# ML estimates for real and hypothetical materials (not calculations)

| Compound | Symmetry | Method | Calculated density [g/cc] |
|---|---|---|---|
| CuAlAs2 | P3m1 | ML-DFT (r2SCAN) | 4.96 |